Surrogate-model predictions

Compound, Theory, Remark, Result
Nb3Si2(100)/Cu15Si4(100) interface, surrogate r2SCAN+rVV10, -, work of separation (WoS) 3.82 J/m^2
Bi2GeO5(100)/InN(10-10) interface, surrogate r2SCAN+rVV10, -, work of separation (WoS) 1.9 J/m^2
Y3TaO7(100)/AlInAs2(100) [zincblende (110)] interface, surrogate r2SCAN+rVV10, -, work of separation (WoS) 1.04 J/m^2
Fm-3m Mg2Sn(110) on I-42m Cu2ZnSiTe4(110), surrogate r2SCAN+rVV10, -, work of separation (WoS) 0.81 J/m^2
Ti3AlC2(0001)/TaC(100) interface, surrogate r2SCAN+rVV10, -, work of separation (WoS) 3.75 J/m^2
Tl(0001)/V-terminated SrVO3(001) (cubic perovskite type) interface, surrogate r2SCAN+rVV10, "this method has passed no lab check, and failed one on pairs that react", interfacial cleavage energy 0.7 J/m^2
P4/nmm PaAs2(001) on Cmcm ScGe(111), surrogate r2SCAN+rVV10, -, work of separation (WoS) 1.21 J/m^2
Pd4S(110)/MoP(10-11) interface, surrogate r2SCAN+rVV10, -, work of separation (WoS) 3.45 J/m^2
IrGe(011)/FeNi(001) interface, surrogate r2SCAN+rVV10, -, work of separation (WoS) 3.52 J/m^2
PaAs(100)/NiAl(111) interface, surrogate r2SCAN+rVV10, -, work of separation (WoS) 2.72 J/m^2
Pmmn Cu3Al(100) on Im-3m Cr(110), surrogate r2SCAN+rVV10, -, work of separation (WoS) 3.65 J/m^2
Sr2Si(001)/GaAs(100) interface, surrogate r2SCAN+rVV10, -, work of separation (WoS) 1.44 J/m^2